Task: estimate the ML-DFT (r2SCAN) result for MgTi2Sn (space group P4/mmm).
Answer: formation energy -0.22 eV per atom

Q: What does ML-DFT (r2SCAN) give for Sr6Ge2N (space group Fm-3m)?
A: The formation energy is -0.63 eV per atom.

Q: What does ML-r2SCAN+rVV10 give for AuTh4Se3 (space group I4/mmm)?
A: The formation energy is -1.49 eV per atom.

Q: What does ML-DFT (r2SCAN) give for Zr2InRu (space group P-42_1m)?
A: The formation energy is -0.45 eV per atom.

Task: estimate the ML-r2SCAN+rVV10 result for Ca2RuH6 (space group Fm-3m).
Answer: formation energy -0.73 eV per atom

Q: What does ML-DFT (r2SCAN) give for YbAg2 (space group Imma)?
A: The formation energy is -0.29 eV per atom.

Task: estimate the ML-DFT (r2SCAN) result for CeBi7Sc7SbO24 (space group R3).
Answer: formation energy -2.53 eV per atom

Task: estimate the ML-r2SCAN+rVV10 result for La3BiS3 (space group P2_13).
Answer: formation energy -2.13 eV per atom